Surrogate-model predictions

ML-estimated r2SCAN predicts that interstitial Cu [+1] in Sc2O3 (bixbyite) has a migration barrier of 0.83 eV. surrogate HSE06 gives a nearest-neighbor pair of an extra, interstitial Mn atom and La substituting for Ti in tetragonal SrTiO3 a binding energy of the +2 complex of 0.28 eV. ML-r2SCAN predicts that the -2 state of vacancy-mediated Bi_C (V_C partner) in SiC in P63mc (4H) has an activation energy for migration of 4.2 eV. ML-estimated HSE06 gives the first-neighbour pair formed by Zn on the Si sublattice and the Fe_Si substitutional defect in α-quartz SiO2 (remark: shallow levels aren't counted) a ε(+1/0) − E_V of 0.74 eV.